# Approximate values from a learned model for materials that may not exist

We ran ML-r²SCAN on a-Al₂O₃ covered by TcTl (remark: a learned potential made the glass; this method failed a lab check) and found that its effective work function is 3.93 eV.
We ran ML-r2SCAN+rVV10 with HSE06 band edges on monolayer ZrS2 on TaS2 (remark: this method failed a lab check) and found that its Ec − EF at the interface is 1.03 eV.
When a (0 0 1) slab of Rh3 Ru1 [I4/mmm] is calculated with ML-r²SCAN, the vacuum work function is 4.76 eV.
We ran ML-r2SCAN+U on C₂H₇Cl₂MnNO₂ [C2/c] and found that its estimated band gap is 4.34 eV.
We ran ML-r2SCAN+rVV10 on MgBSiCaOx glass (Mg:B:Si:Ca = 39:33:19:9) (remark: a learned potential made the glass) and found that its material density is 2.63 g/cm3.
We ran ML-r2SCAN+rVV10 on a V_S⁰ center in ordered ZrSe₀.₅S₁.₅ [Pmn2₁] (S-rich) and found that its E_f is 3.60 eV.
When Ba1 Li2 Mn1 O8 V2 [P3̄] is calculated with ML-r2SCAN+U, the bulk modulus is 83 GPa.
We ran ML-r2SCAN+rVV10 on the Ga(010)/monolayer antimonene junction and found that its unrelaxed work of separation W_sep is 0.97 J/m^2.
When SrV₂O₆(100) (Pnma) covered by Ti₆O(0001) (P3̄1c) is calculated with ML-r2SCAN+rVV10 (remark: this method failed a lab check), the work of separation is 3.27 J/m^2.
When GaH2P3O10 [P21/c] is calculated with ML-r²SCAN, the mh* is 10.3 mₑ.
When amorphous Sn52Zn31Hf17 oxide is calculated with ML-r²SCAN (remark: a learned potential made the glass), the static relative permittivity is 15.5.
When BaSr2UO6 [Pc] is calculated with ML-r²SCAN, the static dielectric constant κ is 15.7.